About these data: all values are estimated by a machine-learned model of the named method and are neither calculated nor measured. Some random noise has been added.

Surrogate HSE06 puts the defect binding energy (pair and separate parts all uncharged, positive means bound) for the Ge_Si substitutional defect immediately neighbouring Mo substituting for Si in silicon at 0.1 eV.
With surrogate HSE06, the neutral-pair binding energy (positive when the pair is more stable than its separate neutral parts) for zinc-blende AlAs with one S atom in place of a host As atom sitting right next to one Te atom in place of a host As atom is about 0.8 eV.
The surrogate r2SCAN+rVV10 data give the impurity-modified work of separation for a layer of Cu(111) on a substrate of MgB2(10-11) (aluminium diboride structure) with a sheet density of 1.2e15 H atoms per cm² sandwiched between them (remark: this method has passed no lab check, and failed one on pairs that react) as 1.0 J/m².
The segregation energy for an interstitial Au atom at the interface between CaPb3 (relaxed from COD 5910096) and Si(001) (remark: an idealized interface), according to surrogate r2SCAN, is -3.63 eV.
The pair dissociation energy (energy needed to split the neutral pair into isolated neutral defects) obtained with surrogate HSE06 for N at a site normally held by P as a nearest neighbour of the Li interstitial in zinc-blende InP is 0.5 eV.
Our surrogate r2SCAN+rVV10 estimate of the relaxed separation energy per unit area for Al(111) deposited over Zr at an areal density of 4.9 nm^-2 on CrB-type TaB(111) (remark: this method has passed no lab check, and failed one on pairs that react) is 3.5 J/m².
The short answer is that the surrogate HSE06 pair binding energy (energy of the isolated neutral defects minus that of the neutral pair) for an extra O atom between lattice sites and substitutional Br on the Si site side by side in SiGe is 0.77 eV.
In surrogate HSE06, the pairwise binding energy associated with substitutional Nb on the Zn site adjacent to a vacancy left by a missing Se atom in ZnSe (F-43m) (remark: all defects neutral) is about 1.51 eV.
For a system consisting of an interface holding O at 10.5 atoms per nm² between Ir(111) and Al-ended Ti3AlC2(0001) (312 MAX structure) (remark: not checked against measurements), the surrogate r2SCAN relaxed work of adhesion is 3.07 J/m².
In the case of a complex of one Re atom in place of a host Si atom and an extra Li atom between lattice sites at nearest-neighbour separation in orthorhombic Si2N2O, the pair stabilization energy (energy saved by combining two neutral defects into a neutral complex) from surrogate HSE06 is 5.1 eV.
Entry for a complex of one H atom in place of a host Si atom and Fe occupying one Si site at nearest-neighbour separation in Si: surrogate HSE06 neutral-state binding energy = 1.8 eV.
For reference, the surrogate HSE06 stepwise interstitial binding energy for the complex formed when the Ag interstitial joins the vacancy-centred Bi2V cluster in Ge (Fd-3m) (remark: all defects neutral) is 2.1 eV.
Note that the surrogate HSE06 pair binding energy for substitutional Fe on the Ge site immediately neighbouring Mn substituting for Si in SiGe (remark: all defects neutral) is about 1.80 eV.
For an interstitial Ta atom as a nearest neighbour of Si on the As sublattice in zinc-blende GaAs, surrogate HSE06 gives the neutral-pair binding energy as about 1.8 eV.
If you need the bulk-to-interface transfer energy (dopant energy at the best interface site minus that in the semiconductor) for the amorphous Nb0.9Ti0.1O2.45/SiGe(001) heterointerface hosting an extra Al atom between lattice sites (remark: an idealized interface; a learned potential made the glass), surrogate r2SCAN gives -5.8 eV.
Using surrogate HSE06, we find that the overall binding energy for the vacancy-centred AlIn2V cluster in Ge (Fd-3m) (remark: all defects neutral) is 2.54 eV.
Surrogate HSE06 puts the defect binding energy (pair and separate parts all uncharged, positive means bound) for the nearest-neighbour configuration of the Fe_Si substitutional defect and the Pt-on-Ge substitution in SiGe at about 0.43 eV.
Using surrogate HSE06, we find that the pair binding energy (neutral charge states, negative if unbound) for a pair of adjacent defects in SiGe, ordered as zinc blende (the real alloy is random) comprising a single B interstitial and an extra Na atom between lattice sites is 1.4 eV.
